junction between AlP and AlAs0.1875P0.8125, (001) orientation, at the in-plane lattice constant of In0.25Ga0.75As
functional: ML-HSE06 + spin-orbit coupling
remark: this method failed a lab check
valence band offset E_v(first layer) − E_v(second layer): -0.07 eV

junction between In0.9375Al0.0625As0.875Sb0.125 and InAs0.75P0.1875Sb0.0625, (110) orientation, at the in-plane lattice constant of InP0.5625Sb0.4375
functional: ML-HSE06 + spin-orbit coupling
remark: this method failed a lab check
valence band offset E_v(first layer) − E_v(second layer): 0.07 eV

junction between GaAs0.75P0.25 and Si, (110) orientation, at the in-plane lattice constant of Si0.03125Ge0.96875
functional: ML-HSE06 + spin-orbit coupling
remark: this method failed a lab check
valence band offset E_v(first layer) − E_v(second layer): 0.01 eV

junction between In0.5625Al0.4375As0.9375P0.0625 and InP, (110) orientation, at the in-plane lattice constant of In0.375Al0.625Sb
functional: ML-HSE06 + spin-orbit coupling
remark: this method failed a lab check
valence band offset E_v(first layer) − E_v(second layer): 0.13 eV

junction between Si0.875Ge0.0625Sn0.0625 and In0.6875Ga0.3125As0.5P0.5, (001) orientation, at the in-plane lattice constant of In0.3125Ga0.6875As
functional: ML-HSE06 + spin-orbit coupling
remark: this method failed a lab check
valence band offset E_v(first layer) − E_v(second layer): 0.24 eV

junction between In0.25Al0.5625Ga0.1875As and InAs0.25P0.75, (001) orientation, at the in-plane lattice constant of InP
functional: ML-HSE06 + spin-orbit coupling
remark: this method failed a lab check
valence band offset E_v(first layer) − E_v(second layer): 0.07 eV

ZnS0.5Te0.5/Zn0.5625Mg0.4375S0.4375Te0.5625 on InAs(110)
functional: ML-HSE06 + spin-orbit coupling
remark: this method failed a lab check
valence band offset E_v(first layer) − E_v(second layer): 0.26 eV

junction between Si0.15625Ge0.84375 and Si0.5Ge0.46875Sn0.03125, (110) orientation, at the in-plane lattice constant of GaAs
functional: ML-HSE06 + spin-orbit coupling
remark: this method failed a lab check
valence band offset E_v(first layer) − E_v(second layer): 0.20 eV